Rough figures, taken from calculations and perturbed at random.

The short answer is that the approximate r²SCAN E_bind for Cl_O⁺ + Ga_Al⁰ -> (Cl_O-Ga_Al)⁺ (> 0 is attractive) for Cl on O's site next to Ga on Al's site in alpha-Al2O3 (R-3c) is -0.03 eV.
The metastable transition level ε(+/0) measured from the VBM obtained with approximate HSE06 for the O–Ta complex (Oᵢ–Ta_Zr) in baddeleyite (zirconium dioxide) (remark: Ta_Zr–O_i(+1) is lower with its parts further apart) is 2.6 eV.
At the approximate HSE06 level, the transition level ε(+/0) measured down from the CBM for the Mg–C complex (Mg_Si–C_O) in α-quartz silicon dioxide (#154) (remark: C_O–Mg_Si(+1) may not be converged) is about 3.04 eV.
Method: approximate HSE06; property: energy with respect to the main interfacial site when replacing Ge in the germanium interior; structure: GaAs on Ge(001) with Si incorporated on Ge sites at the interface (1.55×10¹⁴ per cm²); value: 0.1 eV.
